Rough figures, taken from calculations and perturbed at random

With approximate HSE06, we obtain for a vacancy of Al next to interstitial H in theta-Al2O3 (space group C2/m) a (0/+) charge transition level above the VBM of 0.09 eV.
With approximate r2SCAN, we obtain for aluminum diffusing interstitially in α-quartz SiO2 (space group P3_221) (triply positive) a migration energy barrier along the [0 0 1] direction of 0.19 eV.
With approximate r2SCAN, we obtain for the tin–vacancy pair moving on the silicon sublattice in diamond-cubic Si (space group Fd-3m) (singly negative, unpaired electrons: 1) a 3D migration barrier of 1.39 eV.
With approximate HSE06, we obtain for Ca on Sn's site in rutile SnO2 (space group P42/mnm) a (2-/-) charge transition level above the VBM of 1.39 eV.
Calculations on a defect pair of nitrogen-site carbon and aluminum-site lithium (C_N–Li_Al) in 2H-AlN with approximate HSE06 (remark: C_N–Li_Al(+4) can rearrange into a lower defect; C_N–Li_Al(+4) may not be converged; C_N–Li_Al can rearrange into a lower defect) yield a binding energy for C_N³⁺ + Li_Al⁺ -> (C_N–Li_Al)⁴⁺ (isolated defects minus complex) of 5.88 eV.
With approximate HSE06, we obtain for a defect pair of nitrogen-site oxygen and a silicon monovacancy (O_N–V_Si) in beta-Si3N4 (space group P6_3/m) (remark: the host may rearrange around O_N–v_Si(-1); O_N–v_Si can rearrange into a lower defect; v_Si can rearrange into a lower defect) a binding energy for O_N⁺ + V_Si²⁻ -> (O_N–V_Si)⁻ (isolated defects minus complex) of 2.97 eV.
Calculations on Mg on Si's site next to interstitial F in 4H-SiC (space group P63mc) with approximate HSE06 yield a binding energy for neutral defects (isolated defects minus complex) of 3.37 eV.
With approximate HSE06, we obtain for a defect pair of indium-site tungsten and interstitial oxygen (W_In–O_i) in Ga1 In1 O4 Zn1 (space group P2/m) (alloy with ordered site occupancy) a (+/3+) charge transition level above the VBM of 1.4 eV.
Calculations on Mg on B's site next to a vacancy of N in h-BN (space group P63/mmc) with approximate HSE06 yield a (-/0) charge transition level below the CBM of 1.48 eV.
Calculations on Mg migration by the vacancy mechanism in HfO2 (space group Pca21) (polar orthorhombic, on Hf's site, paired with a vacancy of Hf, charge -6) with approximate r2SCAN (remark: The guest and the vacancy have formal charges of one sign, so they may repel, and be kept together only by the definition) yield a migration energy barrier along the [0 0 1] direction of 2.33 eV.
Calculations on La on Zr's site next to Y on Hf's site in HfZrO4 (space group Pc) (an ordered alloy) with approximate HSE06 yield a (2-/0) charge transition level above the VBM of 1.01 eV.
Calculations on a defect pair of zirconium-site germanium and an oxygen monovacancy (Ge_Zr–V_O) in baddeleyite (ZrO2) with approximate HSE06 yield a binding energy for Fermi level in the middle of the gap (isolated defects minus complex) of 0.93 eV.